# Neural-network predictions for materials that may not exist (not calculations)

We ran ML-r2SCAN meta-GGA on amorphous SiO2/HfO2 with an oxide layer of 50% Li and 50% Sc (remark: a learned potential made the glass; this method failed a lab check; the HfO2 is largely crystalline) and found that its Vth change is -0.590 V.
When amorphous SiO2/HfO2 with an oxide layer of 75% Ac and 25% Po is calculated with ML-r2SCAN meta-GGA (remark: a learned potential made the glass; this method failed a lab check; the HfO2 is largely crystalline), the Vth change is -0.877 V.
We ran ML-r2SCAN meta-GGA on a-SiO2/(Ge,Sc)Ox/a-HfO2 (Ge:Sc = 50:50 in the interlayer) (remark: a learned potential made the glass; this method failed a lab check; the HfO2 is largely crystalline) and found that its Vth change is -0.090 V.
When amorphous SiO2/HfO2 with an oxide layer of 75% Ti and 25% Lu is calculated with ML-r2SCAN meta-GGA (remark: a learned potential made the glass; this method failed a lab check; the HfO2 is largely crystalline), the Vth change is -0.063 V.
When a-SiO2/(Pr,Ge)Ox/a-HfO2 (Pr:Ge = 75:25 in the interlayer) is calculated with ML-r2SCAN meta-GGA (remark: a learned potential made the glass; this method failed a lab check; the HfO2 is largely crystalline), the Vth change is -0.486 V.
We ran ML-r2SCAN meta-GGA on a-SiO2/(Mg,B)Ox/a-HfO2 (Mg:B = 75:25 in the interlayer) (remark: a learned potential made the glass; this method failed a lab check; the HfO2 is largely crystalline) and found that its Vth change is -0.288 V.
We ran ML-r2SCAN meta-GGA on amorphous SiO2/HfO2 with an oxide layer of 75% Mo and 25% Th (remark: a learned potential made the glass; this method failed a lab check; the HfO2 is largely crystalline) and found that its Vth change is -0.264 V.
When amorphous SiO2/HfO2 with an oxide layer of 75% V and 25% W is calculated with ML-r2SCAN meta-GGA (remark: a learned potential made the glass; this method failed a lab check; the HfO2 is largely crystalline), the Vth change is -0.221 V.
When a-SiO2/(Pa,Ta)Ox/a-HfO2 (Pa:Ta = 75:25 in the interlayer) is calculated with ML-r2SCAN meta-GGA (remark: a learned potential made the glass; this method failed a lab check; the HfO2 is largely crystalline), the Vth change is -0.207 V.
When a-SiO2/(Pm,Mo)Ox/a-HfO2 (Pm:Mo = 75:25 in the interlayer) is calculated with ML-r2SCAN meta-GGA (remark: a learned potential made the glass; this method failed a lab check; the HfO2 is largely crystalline), the Vth change is -0.423 V.
When a-SiO2/(In,Tm)Ox/a-HfO2 (In:Tm = 50:50 in the interlayer) is calculated with ML-r2SCAN meta-GGA (remark: a learned potential made the glass; this method failed a lab check; the HfO2 is largely crystalline), the Vth change is -0.167 V.
When a-SiO2/(Ce,Sc)Ox/a-HfO2 (Ce:Sc = 75:25 in the interlayer) is calculated with ML-r2SCAN meta-GGA (remark: a learned potential made the glass; this method failed a lab check; the HfO2 is largely crystalline), the Vth change is -0.438 V.
We ran ML-r2SCAN meta-GGA on amorphous SiO2/HfO2 with an oxide layer of 50% Li and 50% Yb (remark: a learned potential made the glass; this method failed a lab check; the HfO2 is largely crystalline) and found that its Vth change is -0.653 V.
We ran ML-r2SCAN meta-GGA on amorphous SiO2/HfO2 with an oxide layer of 50% Sn and 50% Nd (remark: a learned potential made the glass; this method failed a lab check; the HfO2 is largely crystalline) and found that its Vth change is -0.314 V.
We ran ML-r2SCAN meta-GGA on a-SiO2/(Sr,Y)Ox/a-HfO2 (Sr:Y = 50:50 in the interlayer) (remark: a learned potential made the glass; this method failed a lab check; the HfO2 is largely crystalline) and found that its Vth change is -0.839 V.
We ran ML-r2SCAN meta-GGA on a-SiO2/(Ag,Sc)Ox/a-HfO2 (Ag:Sc = 50:50 in the interlayer) (remark: a learned potential made the glass; this method failed a lab check; the HfO2 is largely crystalline) and found that its Vth change is -0.736 V.
We ran ML-r2SCAN meta-GGA on a-SiO2/(Sr,Sc)Ox/a-HfO2 (Sr:Sc = 75:25 in the interlayer) (remark: a learned potential made the glass; this method failed a lab check; the HfO2 is largely crystalline) and found that its Vth change is -0.958 V.
We ran ML-r2SCAN meta-GGA on amorphous SiO2/HfO2 with an oxide layer of 50% Ge and 50% U (remark: a learned potential made the glass; this method failed a lab check; the HfO2 is largely crystalline) and found that its Vth change is -0.202 V.
We ran ML-r2SCAN meta-GGA on a-SiO2/(In,Pr)Ox/a-HfO2 (In:Pr = 75:25 in the interlayer) (remark: a learned potential made the glass; this method failed a lab check; the HfO2 is largely crystalline) and found that its Vth change is -0.291 V.
We ran ML-r2SCAN meta-GGA on a-SiO2/(V,Ce)Ox/a-HfO2 (V:Ce = 75:25 in the interlayer) (remark: a learned potential made the glass; this method failed a lab check; the HfO2 is largely crystalline) and found that its Vth change is -0.356 V.
When a-SiO2/(B,V)Ox/a-HfO2 (B:V = 50:50 in the interlayer) is calculated with ML-r2SCAN meta-GGA (remark: a learned potential made the glass; this method failed a lab check; the HfO2 is largely crystalline), the Vth change is -0.195 V.
We ran ML-r2SCAN meta-GGA on a-SiO2/(Be,Na)Ox/a-HfO2 (Be:Na = 75:25 in the interlayer) (remark: a learned potential made the glass; this method failed a lab check; the HfO2 is largely crystalline) and found that its Vth change is -0.413 V.
We ran ML-r2SCAN meta-GGA on amorphous SiO2/HfO2 with an oxide layer of 50% Cs and 50% W (remark: a learned potential made the glass; this method failed a lab check; the HfO2 is largely crystalline) and found that its Vth change is -1.230 V.
When an amorphous SiO2–HfO2 dielectric stack incorporating an interlayer of antimony oxide is calculated with ML-r2SCAN meta-GGA (remark: a learned potential made the glass; this method failed a lab check; the HfO2 is largely crystalline), the Vth change is -0.272 V.
When amorphous SiO2/HfO2 with an oxide layer of 75% Po and 25% Sr is calculated with ML-r2SCAN meta-GGA (remark: a learned potential made the glass; this method failed a lab check; the HfO2 is largely crystalline), the Vth change is -0.943 V.
We ran ML-r2SCAN meta-GGA on amorphous SiO2/HfO2 with an oxide layer of 75% Cs and 25% Te (remark: a learned potential made the glass; this method failed a lab check; the HfO2 is largely crystalline) and found that its Vth change is -1.826 V.
When amorphous SiO2/HfO2 with an oxide layer of 75% Ac and 25% C is calculated with ML-r2SCAN meta-GGA (remark: a learned potential made the glass; this method failed a lab check; the HfO2 is largely crystalline), the Vth change is -0.616 V.
We ran ML-r2SCAN meta-GGA on amorphous SiO2/HfO2 with an oxide layer of 75% Be and 25% Mg (remark: a learned potential made the glass; this method failed a lab check; the HfO2 is largely crystalline) and found that its Vth change is -0.029 V.
We ran ML-r2SCAN meta-GGA on a-SiO2/(B,Nb)Ox/a-HfO2 (B:Nb = 75:25 in the interlayer) (remark: a learned potential made the glass; this method failed a lab check; the HfO2 is largely crystalline) and found that its Vth change is -0.137 V.
We ran ML-r2SCAN meta-GGA on the amorphous SiO2/HfO2 interface with 3.6×10¹⁴ cations per cm² (50% Al, 50% In) added as an oxide layer (remark: a learned potential made the glass; this method failed a lab check; the HfO2 is largely crystalline) and found that its Vth change is -0.015 V.
We ran ML-r2SCAN meta-GGA on a-SiO2/(Cs,Ba)Ox/a-HfO2 (Cs:Ba = 75:25 in the interlayer) (remark: a learned potential made the glass; this method failed a lab check; the HfO2 is largely crystalline) and found that its Vth change is -2.076 V.
When a-SiO2/(Li,Ge)Ox/a-HfO2 (Li:Ge = 75:25 in the interlayer) is calculated with ML-r2SCAN meta-GGA (remark: a learned potential made the glass; this method failed a lab check; the HfO2 is largely crystalline), the Vth change is -0.713 V.